Estimated by a model fitted to DFT

Crystal & Symmetry & System & Functional & Result \\
\hline
4H-SiC & P63mc & Te substituting for C paired with N at a site normally held by C at nearest-neighbour distance & estimated HSE06 & binding energy of the pair in charge state 0 0.52 eV \\
MgO & Fm-3m & nearest-neighbor pair of Sc on the Mg site and a Cd atom occupying a Mg site & ML-estimated HSE06 & binding energy with pair and constituents neutral 0.4 eV \\
monoclinic ZrO2 & P21/c & Mn at an interstitial site directly beside Si on the Zr sublattice & estimated HSE06 & binding energy (positive if they attract) (Si_Zr(0) + Mn_i(+2) → Si_Zr–Mn_i(+2)) 1.27 eV \\
α-Al2O3 & R-3c & substitutional germanium on the aluminum sublattice paired with molybdenum substituting for aluminum & ML-estimated HSE06 & binding energy (positive if they attract) (Ge_Al(+1) + Mo_Al(+3) → Ge_Al–Mo_Al(+4)) -1.45 eV \\
sinoite (Si2N2O) & - & C occupying one N site adjacent to an extra Mn atom between lattice sites & ML-estimated HSE06 & charge-conserving binding energy for C_N(0) + Mn_i(+1) → C_N–Mn_i(+1) 1.99 eV \\
monoclinic HfO2 & - & Li at a site normally held by Hf as a nearest neighbour of the O interstitial & estimated HSE06 & fixed-charge binding energy for Li_Hf(-3) + O_i(-2) → Li_Hf–O_i(-5) -0.7 eV \\
2H-MoS2 & P63/mmc & substitutional Ti on the Mo site next to one Na atom in an interstitial position & ML-HSE06 & charge-conserving binding energy for Ti_Mo(-1) + Na_i(+1) → Ti_Mo–Na_i(0) 0.5 eV \\
InGaZnO4 & P2/m & extra, interstitial oxygen atom beside beryllium at an indium site, an ordered alloy & ML-predicted HSE06 & binding energy (positive if they attract) (Be_In(-1) + O_i(0) → Be_In–O_i(-1)) 0.65 eV \\
cubic BN & - & complex of the H interstitial and Li at a site normally held by B at nearest-neighbour separation & estimated HSE06 & binding energy of the -1 complex 3.66 eV \\
diamond cubic Si & Fd-3m & Si_i interstitial beside C on the Si site & ML-predicted HSE06 & binding energy in the neutral charge state 1.39 eV \\
anatase TiO2 & I41/amd & B on Ti's site next to Cl on O's site & ML-predicted HSE06 & energy lowering upon pairing, B_Ti(-1) + Cl_O(+1) → B_Ti–Cl_O(0) 1.21 eV \\
cubic diamond (C) & - & Sn at a site normally held by C as a nearest neighbour of the Cl_C substitutional defect & ML-HSE06 & equilibrium binding energy at the conduction band's bottom 2.97 eV \\
bixbyite In2O3 & Ia-3 & Hf_In-V_O complex & surrogate HSE06 & neutral binding energy -0.56 eV \\
fluorite CaF2 & - & nearest-neighbour configuration of the Sc_Ca substitutional defect and the La_Ca substitutional defect & ML-predicted HSE06 & complex binding energy for total charge +2 -0.25 eV \\
α-quartz SiO2 & - & P at a site normally held by Si in the first coordination shell of the H interstitial & ML-predicted HSE06 & binding energy with the Fermi level at the valence band's top -1.18 eV \\
zinc-blende AlAs & F-43m & Li on the Al site paired with Mn in place of one Al atom & ML-predicted HSE06 & binding energy with the Fermi level at the conduction band's bottom -0.66 eV \\
SiGe, ordered as zinc blende (the real alloy is random) & - & one Cu atom in an interstitial position and P at a site normally held by Si on neighbouring sites & ML-predicted HSE06 & Fermi-level-dependent binding energy at mid-gap -0.28 eV \\
ceria (CeO2) & - & nearest-neighbor pair of a Be_i interstitial and lanthanum substituting for cerium & ML-predicted HSE06 & energy lowering upon pairing, La_Ce(-1) + Be_i(0) → La_Ce–Be_i(-1) 0.32 eV \\
zinc-blende ZnS & - & Zr occupying one Zn site directly beside the Al-on-Zn substitution & ML-HSE06 & E_B (neutral) 0.16 eV \\
zinc-blende GaAs & - & nearest-neighbor pair of Sb substituting for Ga and a Re atom occupying a Ga site & surrogate HSE06 & complex binding energy for total charge +1 0.61 eV \\
tetragonal rutile SnO2 & - & interstitial Cr atom in the first coordination shell of Ge substituting for Sn & ML-HSE06 & energy lowering upon pairing, Ge_Sn(0) + Cr_i(+2) → Ge_Sn–Cr_i(+2) 0.47 eV \\
wurtzite ZnO & - & P_O-K_i complex & ML-predicted HSE06 & binding energy (positive if they attract) (P_O(+3) + K_i(+1) → P_O–K_i(+4)) -0.69 eV \\
cuprite Cu2O & - & In on Cu's site next to a vacancy of Cu & ML-estimated HSE06 & fixed-charge binding energy (q = 0) 0.88 eV \\
HfZrO4 & Pc & one Ga atom in place of a host Hf atom and the Be-on-Hf substitution on neighbouring sites, an ordered alloy & surrogate HSE06 & binding energy (positive if they attract) (Be_Hf(0) + Ga_Hf(-1) → Be_Hf–Ga_Hf(-1)) 1.02 eV \\
tetragonal GeO2 & - & complex of F in place of one O atom and S on the O site & ML-predicted HSE06 & equilibrium binding energy at mid-gap 0.26 eV \\
c-BAs & - & Mo-on-B substitution and Sb on the B sublattice side by side & estimated HSE06 & binding energy when E_F lies at the valence band's top -1.38 eV \\
hexagonal La2O3 & - & As_O-H_i complex & ML-predicted HSE06 & energy gain upon As_O(+3) + H_i(+1) → As_O–H_i(+4) 0.03 eV \\
beta-Si3N4 & P63/m & nearest-neighbor pair of a K_i interstitial and boron in place of one silicon atom & ML-predicted HSE06 & defect-pair binding energy for B_Si(-1) + K_i(-1) → B_Si–K_i(-2) -0.11 eV \\
CuAu-I ordered InGaAs2 & P-4m2 & Ge_Ga substitution paired with germanium on the gallium site, an ordered alloy & ML-HSE06 & neutral-state association energy -0.29 eV \\
germanium & - & nearest-neighbor pair of substitutional O on the Ge sublattice and B in place of one Ge atom & surrogate HSE06 & binding energy evaluated at the conduction band's bottom 0 eV \\
ZB InP & - & Ga on P's site next to Sc on In's site & ML-estimated HSE06 & pair binding energy for a Fermi level at the conduction band's bottom -0.06 eV \\
wurtzite GaN & - & fluorine replacing a nitrogen atom next to a manganese atom at an interstitial site & surrogate HSE06 & binding energy at E_F = the conduction band's bottom 1 eV \\